Q: What does ML-DFT-r2SCAN give for AgO₄PtRh (Imma)?
A: The conduction-band density-of-states effective mass is 1.2 m_0.

Q: What does ML-DFT-r2SCAN give for Li₃LuO₈V₂ (P-3m1)?
A: The conduction-band density-of-states effective mass is 4 m_0.

Q: What does ML-r2SCAN+rVV10 give for Sr2Ag2S3 (C2/m)?
A: The conduction-band density-of-states effective mass is 0.3 m_0.

Q: What does ML-r2SCAN+rVV10 give for C₅H₁₁Ge (P2₁/c)?
A: The conduction-band density-of-states effective mass is 3 m_0.